Estimated by a model fitted to DFT

## Pnma Sr2Ge(001)/P6_3mc MgTe(11-20)
ML-predicted r2SCAN+rVV10 results
separation work: 0.75 J m-2

## P4bm Ba2TiSi2O8(100)/R-3 ZnTiO3(0001)
ML-predicted r2SCAN+rVV10 results
separation work: 1.01 J m-2